Pnma BeAl2O4(101) on Fm-3m SnTe(110) was studied in ML-r2SCAN+rVV10, where its minimum atom–atom distance between film and substrate equals 2.20 angstrom. Within ML-HSE06, AgB$_{2}$O$_{2}$(PO$_{4}$) [C2/c] is found to have an estimated direct band gap of 4.83 eV. Rb$_{7}$Ag$_{5}$O$_{2}$ [Immm] was studied in ML-r2SCAN, where its frequency of the strongest IR mode equals 435 cm⁻¹. amorphous Ge$_{8}$Sb$_{3}$Se$_{89}$ was studied in ML-r2SCAN+rVV10 (remark: a learned potential made the glass), where its average bond length equals 2.388 angstrom. RuPt2P6 [P-31m] was studied in ML-r2SCAN, where its compressional wave velocity equals 6.52 km s⁻¹. Within ML-r2SCAN+rVV10, Cu3Ga3Te4Se2 [Cc] is found to have an estimated logarithmic volume derivative of the minimum direct bandgap of -4.27 eV. TmRe2Si2 [I4/mmm] was studied in ML-r2SCAN, where its imaginary part of the interband dielectric function at 2 eV equals 14.8. Within ML-r2SCAN, HfSc$_{5}$Ge$_{4}$Rh [R3m] is found to have an optical dielectric constant (imaginary part, 633 nm) of 18.8. Within ML-r2SCAN, AlZnGaCu [Immm] is found to have a volume magnetization μ$_{0M}$ of 0.019 T. MgZr$_{2}$NbGaCu$_{2}$ [C2/m] was studied in ML-r2SCAN, where its elastic tensor component C$_{44}$ equals 60.7 GPa. Within ML-r2SCAN, Y$_{8}$C$_{3}$IrSe$_{4}$ [R$\bar{3}$m] is found to have a 400–700 nm absorption cross section per volume of a sphere in water in the small-particle limit of 12.1 μm²/μm³. La2Hg4Sb3F2 [I4/mmm] was studied in ML-r2SCAN+rVV10, where its 700–1350 nm absorption cross section per volume of a sphere in water in the small-particle limit equals 4.42 μm²/μm³. Within ML-r2SCAN, Ta$_{7}$Ru [Pmmm] is found to have a reflectance at 550 nm of 56.5 %. Within ML-r2SCAN, VIrAu [C2/m] is found to have a reflectance at 633 nm of 60.9 %. a B1 LiF(100)/rhombohedral CuRhO$_{2}$(10$\bar{1}$4) junction was studied in ML-r2SCAN+rVV10 with HSE06 band edges, where its conduction band lineup (LiF measured from CuRhO$_{2}$) equals 5.16 eV. Within ML-r2SCAN, TmPtIn [Fddd] is found to have a visible transmittance T$_{vis}$ at a film thickness of 10 nm of 29.6 %.